Surrogate-model predictions

At the ML-predicted r2SCAN+rVV10 level, P63/m Ti3Se4(10-10) on Fm-3m AgBr(111) (remark: this method failed a lab check: work of separation) shows an ideal work of separation (W_sep) of 1.06 J/m^2.
According to ML-predicted r2SCAN+rVV10, a MoO3(100)/Sr2Ta2O7(010) stack has an ideal work of separation (W_sep) of 0.35 J/m^2.